Properties predicted by machine learning for real and hypothetical materials (not calculations)

ML-r2SCAN+rVV10 with HSE06 band edges run on Fm3̄m PbSe(110) grown on P3̄m1 Pd₃P₂S₈(0001) finished: valence band step from the substrate to the film = 2.3 eV
ML-DFT (r2SCAN) run on HfCu₂P₂ (P3̄m1, No. 164) finished: ρ(300 K) = 23 uOhm cm
ML-r2SCAN+rVV10 run on amorphous Ga19As17Sb7Se57 (remark: a learned potential made the glass) finished: density ρ = 4.7 g cm⁻³
ML-DFT (r2SCAN) run on GeTaN₃ (C2, No. 5) (remark: without LO-TO splitting) finished: highest phonon wavenumber at q = 0 (without LO–TO splitting) = 999 cm-1
ML-r2SCAN with HSE06 band edges run on BaGeSi3O9 (P-6c2), interstitial O (remark: further charges may be stable) finished: transition level ε(0/1-) measured from the VBM = 3.0 eV
ML-r2SCAN+rVV10 run on R3̄m PtCoO₂(011̄2)/P6₃/mmc Cr₂AlC(0001) (remark: this method failed a lab check) finished: work of separation (WoS) = 4.1 J m-2
ML-hybrid DFT (HSE06) run on C3N2 (I-43d) finished: predicted band gap E_g = 5.4 eV
ML-r2SCAN+rVV10 run on (101̄0)-oriented AgI surface (P6₃mc, No. 186) finished: valence band maximum below the vacuum level = 6.0 eV
ML-r2SCAN+rVV10 run on C₈H₅FeNO₂S (P2₁/m, No. 11) finished: hole mass = 15 m_e
ML-DFT (r2SCAN) run on melt-quenched amorphous Co₅₀Y₁₃Si₂₁B₁₆ (at.%) (remark: a learned potential made the glass) finished: density ρ = 6.5 g cm⁻³
ML-HSE06 with spin-orbit coupling run on SrPdV₂O₈ (C2/c, No. 15) finished: predicted band gap E_g = 2.9 eV
ML-RPBE run on (201̄)-oriented Na₂Cu₂USe₄ surface (C2/m, No. 12) finished: RPBE adsorption energy of H = 0.8 eV